Surrogate-model predictions

With surrogate HSE, we obtain for vanadium in an interstitial position neighboring substitutional magnesium in diamond (C) an association energy for Mg_C^0 + vanadium_i^2+ ⇌ (Mg_C-vanadium_i)^2+ (positive means attraction) of 3.91 eV. Calculations on the Al_Hf-V_Hf pair in HfO2 in Pca21 with estimated HSE06 yield a binding energy for Al_Hf(-1) + v_Hf(-2) → Al_Hf–v_Hf(-3) of 0.48 eV.